# Surrogate-model predictions for known or invented materials

We ran ML-r2SCAN with HSE06 band edges on a Sc2Pt/GaP(001) Schottky contact (remark: this method failed a lab check) and found that its electron barrier is 0.85 eV.
When P63/mmc Mg(0001) on P63mc AlN(11-20), fit 3 is calculated with ML-r2SCAN+rVV10 with HSE06 band edges (remark: this method failed a lab check), the electron barrier is 2.55 eV.
When Si2CNF (space group P6_3) is calculated with ML-r2SCAN+rVV10, the shear modulus is 72 GPa.
When Ca5Al4Ga6Hg5Au30 (space group R3m) is calculated with ML-r2SCAN, the plasma frequency is 3.66 eV.
We ran ML-r2SCAN+rVV10 on amorphous Si67Ti14Zr10B9 oxide (remark: a learned potential made the glass) and found that its Young's modulus is 61 GPa.
When Fd-3m C(110) on Fm-3m Cs2PbCl6(100) is calculated with ML-r2SCAN+rVV10 with HSE06 band edges, the valence offset (film less substrate) is -0.11 eV.
When ZrSiO4(100) (zircon structure) covered by NiAl(110) is calculated with ML-r2SCAN+rVV10 (remark: this method failed a lab check), the work of separation is 0.86 J/m².
We ran ML-r2SCAN on Hf6Ta4Ge3 (space group Pca2_1) and found that its formation energy is -0.38 eV/atom.
We ran ML-r2SCAN+rVV10 on a-ZrO2-Ta2O5 (32.5 mol% Ta2O5, balance ZrO2) (remark: a learned potential made the glass) and found that its Young's modulus is 115 GPa.
When I4/mmm In(101) on P21/c Ba3As14(010) is calculated with ML-r2SCAN+rVV10 (remark: this method failed a lab check), the work of separation is 0.49 J/m².
We ran ML-r2SCAN+rVV10 on a-Si0.59Zn0.27B0.14OxNy (N/(N+O) = 0.6) (remark: a learned potential made the glass) and found that its density is 3.25 g/cm³.
When TaN-terminated Ta2N(11−21) (ε-Fe2N structure) covered by CuZn(110) is calculated with ML-r2SCAN+rVV10 (remark: this method failed a lab check), the work of separation is 3.13 J/m².
When amorphous Hf44Al33Zr23 oxynitride with 40% N is calculated with ML-r2SCAN+rVV10 (remark: a learned potential made the glass), the formation energy is -2.72 eV/atom.
When the Re(10-10)/ML SnS2 junction is calculated with ML-r2SCAN+rVV10 with HSE06 band edges (remark: this method failed a lab check), the electron barrier is 0.87 eV.
When the neutral O vacancy (V_{O}) in IrO2 (space group P2_1/c) (O-rich) is calculated with ML-r2SCAN, the formation energy is 3.73 eV.
When cubic TiIr3(110) on rhombohedral RbLuSe2(10-14) is calculated with ML-r2SCAN+rVV10 with HSE06 band edges (remark: this method failed a lab check), the electron barrier is 1.06 eV.
When Sc3Al3In9BO24 (space group P-1) is calculated with ML-r2SCAN+rVV10, the shear modulus is 77 GPa.
We ran ML-r2SCAN+rVV10 on the neutral Nb vacancy (V_{Nb}) in NbOI2 (space group C2) (Nb-rich) and found that its formation energy is 5.22 eV.
We ran ML-r2SCAN on YScAu4 (space group P4/mmm) and found that its shear modulus is 44.0 GPa.
When Pd3GeH2 (space group Cmcm) is calculated with ML-r2SCAN (remark: without LO-TO splitting), the highest zone-center phonon frequency is 1208 cm-1.
We ran ML-r2SCAN on CaMg3MnGa4Co (space group Cmcm) and found that its formation energy is -0.26 eV/atom.
When SmNi4P2 (space group Cmcm) is calculated with ML-r2SCAN, the shear modulus is 77 GPa.
We ran ML-r2SCAN on Y3MnP7 (space group Cmcm) and found that its formation energy is -1.02 eV/atom.
We ran ML-r2SCAN with HSE06 band edges on Ge on As's site in BAs (space group F-43m) (in the growth that favours it most) (remark: further charges may be stable) and found that its formation energy with Fermi level in mid gap is 0.63 eV.
When the interface of ZnCdSe (Zn content 43.75%) with ZnMgSe (Zn content 25%), coherently strained to (001)-oriented InP is calculated with ML-HSE06 with spin–orbit coupling (remark: this method failed a lab check), the hole barrier from the first layer into the second is 0.62 eV.
When VInCoIr (space group P6_3/mmc) is calculated with ML-r2SCAN, the bulk modulus is 180 GPa.
When C30H30O6S2 (space group C2) is calculated with ML-r2SCAN+rVV10, the estimated band gap is 3.09 eV.
We ran ML-r2SCAN on CuBaPdO4 (space group F222) and found that its mean electron effective mass is 4.6 m_e.
When bilayer AuBr is calculated with ML-r2SCAN+rVV10 (remark: this method failed a lab check), the work of separation is 0.255 J/m².
We ran ML-r2SCAN on Ti6Ru3Os3AsP5 (space group P4/nmm) and found that its formation energy is -0.95 eV/atom.
We ran ML-r2SCAN on Ti2Co2Ni (space group Cmcm) and found that its plasma frequency is 2.93 eV.
We ran ML-r2SCAN+D3 on a-Sb8Si25Te67 (remark: a learned potential made the glass) and found that its formation energy is 0.02 eV/atom.